crystal, symmetry, case, theory, four phonon percent of heat carrying phonons scattering
Cd2LuAlO5, P21/c, at 300 K, ML-r²SCAN, 12.2